Calculated results with some random noise added

| Compound | Symmetry | Case | Method | Remark | Result |
|---|---|---|---|---|---|
| HfZrO4 | Pc | W on Hf's site next to interstitial H, an ordered alloy | approximate HSE06 | - | binding energy (positive if they attract) (W_Hf(+1) + H_i(-1) → W_Hf–H_i(0)) 1.17 eV |
| α-aluminum oxide | - | Hf_{Al}–Hf_{Al} center | approximate HSE06 | - | binding energy (positive if they attract) (Hf_Al(0) + Hf_Al(0) → Hf_Al–Hf_Al(0)) 1.36 eV |
| diamond cubic silicon | Fd-3m | Bi_{Si}–Sb_{Si} center | approximate HSE06 | - | binding energy (positive if they attract) (Fermi level at the conduction band's bottom) 0.19 eV |
| MgO | Fm-3m | B on Mg's site next to Ga on Mg's site | approximate HSE06 | - | binding energy (positive if they attract) (B_Mg(+1) + Ga_Mg(-1) → B_Mg–Ga_Mg(0)) 1.08 eV |
| wurtzite aluminum nitride | P6_3mc | Hf_{Al}–Si_{Al} center | approximate HSE06 | - | binding energy (positive if they attract) (Hf_Al(+1) + Si_Al(+1) → Hf_Al–Si_Al(+2)) -0.11 eV |
| monoclinic ZrO2 | P21/c | C on O's site next to Nb on Zr's site | approximate HSE06 | - | binding energy (positive if they attract) (Fermi level at mid-gap) -0.19 eV |
| m-hafnia | - | La_{Hf}–F_{i} center | approximate HSE06 | F_i can rearrange into a lower defect | binding energy (positive if they attract) (Fermi level at mid-gap) 0.74 eV |
| hexagonal lanthana | P-3m1 | Si_{La}–Vac_{O} center | approximate HSE06 | a level of v_O(-1) may be missing | binding energy (positive if they attract) (Si_La(-1) + v_O(-1) → Si_La–v_O(-2)) 0.54 eV |
| 2H-molybdenum disulphide | - | Nb_{Mo}–Vac_{Mo} center | approximate HSE06 | - | binding energy (positive if they attract) (Nb_Mo(-1) + v_Mo(0) → Nb_Mo–v_Mo(-1)) 0.27 eV |
| beta-gallium(III) oxide | C2/m | Al_{Ga}–Vac_{Ga} center | approximate HSE06 | Al_Ga–v_Ga can rearrange into a lower defect; v_Ga can rearrange into a lower defect | binding energy (positive if they attract) (Al_Ga(0) + v_Ga(0) → Al_Ga–v_Ga(0)) -0.41 eV |
| bixbyite indium(III) oxide | - | F_{i}–H_{i} center | approximate HSE06 | F_i can rearrange into a lower defect | binding energy (positive if they attract) (Fermi level at mid-gap) 0.52 eV |
| 4H-SiC | P63mc | B on Si's site next to B on Si's site | approximate HSE06 | - | binding energy (positive if they attract) (between neutral defects) 0.87 eV |
| alpha-quartz silicon dioxide | P3_221 | Sn_{Si}–F_{i} center | approximate HSE06 | Sn_Si–F_i can rearrange into a lower defect; F_i can rearrange into a lower defect | binding energy (positive if they attract) (Sn_Si(0) + F_i(-1) → Sn_Si–F_i(-1)) 1.34 eV |
| cubic Sc2O3 | Ia-3 | Mg on Sc's site next to a vacancy of Sc | approximate HSE06 | Mg_Sc–v_Sc(+2) can rearrange into a lower defect; the host may rearrange around Mg_Sc–v_Sc(+2); the host may rearrange around v_Sc(+2); a lower state of v_Sc(+2) may be missing | binding energy (positive if they attract) (Mg_Sc(0) + v_Sc(+2) → Mg_Sc–v_Sc(+2)) 0.88 eV |
| IGZO | P2/m | F_{O}–Si_{Ga} center, chemically ordered alloy | approximate HSE06 | - | binding energy (positive if they attract) (between neutral defects) -0.25 eV |
| wurtzite BeO | P63mc | interstitial H next to interstitial H | approximate HSE06 | - | binding energy (positive if they attract) (Fermi level at mid-gap) 0.85 eV |